Compound; Symmetry; Method; Result
SbBO6W; P-1, No. 2; ML-DFT (r2SCAN); electronic permittivity by r2SCAN 4.20
ordered TaAl0.5Ga0.5PtO6; P1, No. 1; ML-HSE06, on the structure from r2SCANh; electronic permittivity in HSE06 5.38
B3Se2S2; P21/c, No. 14; ML-hybrid DFT (HSE06); electronic permittivity 5.31
Al6InGaN8; P-43m; ML-hybrid DFT (HSE06); electronic permittivity 4.48
ZnCaSiGeS6; I-4, No. 82; ML-hybrid DFT (HSE06); electronic permittivity 4.88
Bi4Sn2Rb2S9; P-1, No. 2; ML-hybrid DFT (HSE06); electronic permittivity 8.2
NiWO4; P63/mmc; ML-hybrid DFT (HSE06); electronic permittivity 3.95
Na4Sc3Si3O12I; P-43n; ML-hybrid DFT (HSE06); electronic permittivity 2.65
Sc(HCO2)3; R-3c, No. 167; ML-hybrid DFT (HSE06); electronic permittivity 2.49
ordered Hg0.5Zn0.5Te; Cm, No. 8; ML-r2SCAN and r2SCAN+rVV10; electronic permittivity 10.4
Li3Y4Mo8Rh3O34; C2/c; ML-DFT (r2SCAN); electronic permittivity 5.69
VYCa2N4; Pmn21, No. 31; ML-DFT (r2SCAN); electronic permittivity 5.69
K3LaO3; Pm-3m; ML-DFT (r2SCAN); electronic permittivity by r2SCAN 3.14
YB3O6; R3m, No. 160; ML-hybrid DFT (HSE06); electronic permittivity 2.70
BaIn2Sb4; Pnma; ML-r2SCANh; electronic permittivity 18.2
Hg2CuBS4; I-42m, No. 121; ML-DFT (r2SCAN); electronic permittivity 9.5
Tl6MnBr8; Fm-3m; ML-hybrid DFT (HSE06); electronic permittivity 4.16
SnSe; Cmc21, No. 36; ML-r2SCAN and r2SCAN+rVV10; electronic permittivity 15.5
WSb2O6; P-1, No. 2; ML-hybrid DFT (HSE06); electronic permittivity 5.14
RhAgS2; R-3m, No. 166; ML-DFT (r2SCAN); electronic permittivity 11.8
CdHg2Te3; Cmc21, No. 36; ML-hybrid DFT (HSE06); electronic permittivity 9.6
SrCa8P4O19; C2/m; ML-DFT (r2SCAN); electronic permittivity by r2SCAN 3.03
VTl6TaS8; Fmm2, No. 42; ML-DFT (r2SCAN); electronic permittivity by r2SCAN 6.85
SrC2; C2/c; ML-hybrid DFT (HSE06); electronic permittivity 3.23
In6Li2NaTe6As3; P21/c, No. 14; ML-hybrid DFT (HSE06); electronic permittivity 7.65
NbTiZn2CaN5; Cc, No. 9; ML-hybrid DFT (HSE06); electronic permittivity 5.94
Tl3UGeO2F9; P1, No. 1; ML-r2SCAN and r2SCAN+rVV10; electronic permittivity 3.00
Sb2O6S; P21212, No. 18; ML-hybrid DFT (HSE06); electronic permittivity 3.42
Tl3HSe2O8; C2/m, No. 12; ML-hybrid DFT (HSE06); electronic permittivity 3.42
Bi2PdSr3; Pnma, No. 62; ML-DFT (r2SCAN); electronic permittivity 13.3
BeCs2B2O5; C2/c, No. 15; ML-hybrid DFT (HSE06); electronic permittivity 2.52
Rb3InV2O8; P-3m1; ML-r2SCANh; electronic permittivity 3.09